Machine-learning estimates for materials that may not exist (not first-principles results):

Within ML-r²SCAN, VCaZn (space group Pmmn, No. 59) is found to have an imaginary part of the interband dielectric function at 5 eV of 4.18.
Dy$_2$Co$_3$Sn$_3$Ge$_4$Pt$_4$W$_3$ (space group I4/mmm, No. 139) was studied in ML-r²SCAN, where its imaginary part of the interband dielectric function at 5 eV equals 10.4.
Within ML-r²SCAN, TaCo$_2$ (space group Fd$\bar{3}$m, No. 227) is found to have an imaginary part of the interband dielectric function at 5 eV of 9.6.
Within ML-r²SCAN, CaRu$_2$GeAl (space group I4mm, No. 107) is found to have an imaginary part of the interband dielectric function at 5 eV of 6.31.
Within ML-r²SCAN, Ag$_9$Mg$_2$In (space group P4/mmm, No. 123) is found to have an imaginary part of the interband dielectric function at 5 eV of 3.24.
Within ML-r²SCAN, NaCuAg (space group P6$_3$/mmc, No. 194) is found to have an imaginary part of the interband dielectric function at 5 eV of 2.13.
Within ML-r²SCAN, Al$_2$Cu$_3$Ga$_8$ (space group C2/m, No. 12) is found to have an imaginary part of the interband dielectric function at 5 eV of 4.35.
Y$_4$UPSe$_2$ (space group P2/m, No. 10) was studied in ML-r²SCAN, where its imaginary part of the interband dielectric function at 5 eV equals 7.25.